## bilayer ZnAl2S4
ML-r2SCAN+rVV10 results
remark: this method failed a lab check
work of adhesion: 0.45 J m-2